Properties predicted by machine learning for known or invented materials

ML-r2SCAN gives tetragonal Y4Sc3Ni (P4/mmm, No. 123) an elastic stiffness C11 of 87 GPa.

ML-r2SCAN predicts that orthorhombic Mo3AlN5 (Pbam, No. 55) has a magnitude of the spin polarisation of the Fermi-level density of states of 2 %.